compound & symmetry & theory & conduction-band effective mass [m_e] \\
\hline
ZrV$_{2}$S$_{7}$ & Pa$\bar{3}$ & ML-DFT-r2SCAN & 1.37 \\
C14H6Dy2K2O18 & Cmmm & ML-r²SCAN+rVV10 & 3.7 \\
Fr$_{2}$BeNiCl$_{6}$ & Fm$\bar{3}$m & ML-r²SCAN+rVV10 & 7.2 \\
NbTeI3 & P2/c & ML-r²SCAN+rVV10 & 1.58 \\
YZrO4 & P21/c & ML-r²SCAN+U & 3.0 \\
Fe$_{3}$N$_{3}$H$_{2}$ & P1 & ML-HSE06 with spin-orbit coupling where it matters, over all directions & 2.02 \\
Ta$_{5}$Si$_{2}$H$_{9}$C$_{10}$O$_{9}$ & P$\bar{1}$ & ML-r²SCAN+rVV10 & 3.5 \\
RbNa2LiH4 & Cmcm & ML-DFT-r2SCAN & 0.63 \\
C15H24CrN3 & R3 & ML-r²SCAN+rVV10 & 17.0 \\
C$_{11}$H$_{16}$O$_{5}$ & P$\bar{1}$ & ML-r²SCAN+rVV10 & 8.3 \\
manganese tetrathiomolybdate & P$\bar{6}$m2 & ML-r²SCAN+rVV10 & 1.56 \\
Tl$_{4}$Te$_{3}$ & P2$_{1}$/c & ML-r²SCAN+rVV10 & 0.263 \\
LiMg2ReN4 & Pmn21 & ML-DFT-r2SCAN & 2.25 \\
FrRbZnBr$_{4}$ & Cmm2 & ML-r²SCAN+rVV10 & 0.38 \\
C13H8ClNO4 & I41/a & ML-r²SCAN+rVV10 & 7.6 \\
CoClO$_{4}$·Na$_{2}$O & Pbca & ML-r²SCAN+rVV10 & 16.5 \\
Na$_{8}$OBr$_{3}$Cl$_{3}$ & R$\bar{3}$m & ML-r²SCAN+rVV10 & 0.42 \\
Cu$_{2}$HgSiSe$_{2}$S$_{2}$ & Fmm2 & ML-r²SCAN+rVV10 & 0.152 \\
K$_{2}$NiCl$_{6}$ & Pnma & ML-r²SCAN+U+rVV10 & 2.07 \\
ordered Cd$_{0.75}$Hg$_{0.25}$S & P$\bar{4}$3m & ML-r²SCAN+rVV10 & 0.128 \\
KCd$_{2}$IO$_{6}$ & R3 & ML-DFT-r2SCAN & 0.36 \\
palladium(II) oxide chloride & I4$_{1}$/amd & ML-DFT-r2SCAN & 2.00 \\
Pb(RhF$_{6}$)F & P$\bar{1}$ & ML-r²SCAN+rVV10 & 2.06 \\
Ca2CoTeO6 & P21/c & ML-r²SCAN+U & 0.55 \\
ullmannite-type BiIrSe & - & ML-DFT-r2SCAN & 0.67 \\
Cs$_{2}$HSbO$_{4}$·2H$_{2}$O & P2$_{1}$/c & ML-DFT-r2SCAN & 0.50 \\
MgSc3GeN5 & R3m & ML-DFT-r2SCAN & 0.32 \\
RaNiF$_{6}$ & C2/m & ML-r²SCAN+U & 4.7 \\
Fr$_{3}$Rb$_{3}$Au$_{2}$S$_{5}$O$_{8}$ & P$\bar{1}$ & ML-r²SCAN+rVV10 & 2.60 \\
YSb$_{3}$Se$_{6}$ & P2$_{1}$/m & ML-DFT-r2SCAN & 0.42 \\
AgAlSnSe$_{4}$ & I$\bar{4}$ & ML-r²SCAN+rVV10 & 0.229 \\
FrRb$_{2}$NbTe$_{4}$ & I$\bar{4}$2m & ML-r²SCAN+rVV10 & 0.88 \\